Compound  Symmetry  Method  Interband imaginary permittivity ε″ at 2 eV
cubic La2TiNb3  Pm-3m, no. 221  ML-r²SCAN  23.5
ScCu2Pd  Pmmn  ML-r²SCAN  15.1
cubic CaCd  Pm-3m, no. 221  ML-r²SCAN  8.0
orthorhombic TiGaCu2  Pmmn, no. 59  ML-r²SCAN  18.5